## HfAl4TlAg3S10 [R-3m]
ML-r²SCAN results
C13: 39 GPa

## Ti3NiAl [Cmcm]
ML-r²SCAN results
ρ_0 × λ: 19 ×10⁻¹⁶ Ω m²